Estimates from a network trained on simulations for materials that may not exist.

Calculations on Ag2CdGeTe3S [Cm] with ML-r²SCAN+rVV10 (remark: without LO-TO splitting) yield a highest Γ-point phonon frequency of 338 cm-1.
With ML-r2SCAN, we obtain for SiO₂/HfO₂ (amorphous, oxide dipole layer with Tb/Li = 75/25) (remark: a learned potential made the glass; this method failed a lab check; the HfO2 is largely crystalline) a change in threshold voltage of -0.589 V.
With ML-r²SCAN with HSE06 band edges, we obtain for YIr/In₂AsP(110) (remark: this method failed a lab check) a barrier height ΦBn of -0.23 eV.
With ML-r2SCAN, we obtain for UO2Cl2 [Pnma] (at 300 K) a phonon thermal conductivity of the isotopically pure crystal of 1.42 W/mK.
With ML-r²SCAN with HSE06 band edges, we obtain for interstitial H in Nd6O7Se2 [P2/m] (in the growth that favours it most) (remark: further charges may be stable) a formation energy (EF = Eg/2) of 0.86 eV.
With ML-r²SCAN+U, we obtain for Cs₂AgNiO₄ [No. 38] an average electron effective mass of 7.0 mₑ.
Calculations on the AgSbO₃/KTa₀.₅Nb₀.₅O₃ heterojunction on a (001) YScO₃ substrate with an ML model of a dielectric-dependent hybrid with spin–orbit coupling (remark: this method failed a lab check) yield a hole barrier from AgSbO₃ into KTa₀.₅Nb₀.₅O₃ of 0.71 eV.
Calculations on amorphous S31As21P19Te29 with ML-r²SCAN with HSE06's shift (remark: a learned potential made the glass; this method failed a lab check) yield a predicted optical band gap (Tauc) of 1.02 eV.
Calculations on BiIn3Te2 [P-3m1] with ML-r²SCAN+rVV10 yield a predicted electronic band gap of 0.00 eV.
Calculations on the Co(0001)/NaF(110) (rock salt type) interface with ML-r²SCAN+rVV10 with HSE06 band edges yield a barrier height ΦBn of 3.36 eV.
Calculations on NaCaPbInSe4 [C2/c] with ML-r2SCAN yield a valence-band hole effective mass of 0.45 mₑ.
With ML-r²SCAN+rVV10, we obtain for ScNi₂(111)/Ca₃PN(100), lattice match 3 (remark: this method failed a lab check) a work of separation W_sep of 2.17 J m⁻².
With an ML model of a dielectric-dependent hybrid with spin–orbit coupling, we obtain for LaGaO3/La0.5Bi0.5GaO3 on LaAlO3(001) (remark: this method failed a lab check) a hole barrier from LaGaO₃ into La₀.₅Bi₀.₅GaO₃ of -0.87 eV.
With ML-HSE06, we obtain for Hf₁₄ZrVO₃₂ [No. 1] a high-frequency dielectric constant of 4.38.
With ML-r2SCAN, we obtain for TaSi2 on β-Ga2O3(100) an interfacial energy σ of 1.13 J m⁻².
With ML-r2SCAN, we obtain for AlZn₃NiPt₃ [No. 1] a predicted electronic band gap of 0.00 eV.
With ML-HSE06 with spin–orbit coupling, we obtain for the GaAs₀.₅₆₂₅P₀.₄₃₇₅/Cd₀.₃₇₅Mg₀.₆₂₅S₀.₂₅Se₀.₃₇₅Te₀.₃₇₅ heterojunction on a (001) InP substrate (remark: this method failed a lab check) an electron barrier from GaAs₀.₅₆₂₅P₀.₄₃₇₅ into Cd₀.₃₇₅Mg₀.₆₂₅S₀.₂₅Se₀.₃₇₅Te₀.₃₇₅ of 0.25 eV.
With ML-r2SCAN, we obtain for SrTiC [No. 160] a ΔEf of -0.32 eV/atom.
With ML-HSE06, we obtain for NaCu₇B₈Te₁₆ (211) [No. 122] (from the bulk band edges) a VBM depth below vacuum of 5.00 eV.
With ML-r2SCAN, we obtain for Nb₄C₅ (001) [No. 123] a work function φ of 4.37 eV.
Calculations on amorphous Ni73Ti27 oxynitride with 39% N with ML-r²SCAN+rVV10 (remark: a learned potential made the glass) yield an elastic modulus (E) of 123 GPa.
Calculations on Ti₂Nb₂₀Al₃Cu₃ (21-31) [No. 166] with ML-PBEsol yield a surface formation energy of 2.40 J m⁻².
With ML-PBEsol, we obtain for Hf₂₂Co₇Te₄₈ [No. 156] a shear modulus G of 20.2 GPa.
Calculations on Ba₃BN₃ (001) [No. 19] with ML-r2SCAN yield a VBM depth below vacuum of 1.69 eV.
With ML-r2SCAN, we obtain for CaMgSn [No. 186] an average linear thermal expansivity at T = 300 K of 16.4 ppm/°C.
With ML-r2SCAN, we obtain for mullite-type Ga₂Al₂Bi₂O₉ (T = 300 K) a phonon thermal conductivity of the isotopically pure crystal of 5.8 W/mK.
With ML-r2SCAN, we obtain for YbIn₂Cu₄ [No. 139] a predicted electronic band gap of 0.00 eV.
With ML-r²SCAN+rVV10, we obtain for melt-quenched amorphous Si0.62Bi0.25Hf0.13O1.88 (remark: a learned potential made the glass) an elastic modulus (E) of 62 GPa.
With ML-r²SCAN with hybrid band edges, we obtain for an a-Si₀.₆Sc₀.₄O₁.₁N₀.₄₇/4H-SiC stack (remark: a learned potential made the glass; this method failed a lab check) an electron barrier from 4H-SiC into Si₀.₆Sc₀.₄O₁.₁N₀.₄₇ of 1.58 eV.
Calculations on ZrLa5 [Cmmm] with ML-r2SCAN yield a shear modulus G of 16.5 GPa.
Calculations on NbIr on InAlAs2(110) with ML-r²SCAN with HSE06 band edges (remark: this method failed a lab check) yield a barrier height ΦBn of 0.44 eV.
With an ML model of a dielectric-dependent hybrid with spin–orbit coupling, we obtain for the AgNbO₃/LaAl₀.₂₅Sc₀.₇₅O₃ heterojunction on a (001) PbSnO₃ substrate (remark: this method failed a lab check) a hole barrier from AgNbO₃ into LaAl₀.₂₅Sc₀.₇₅O₃ of 0.87 eV.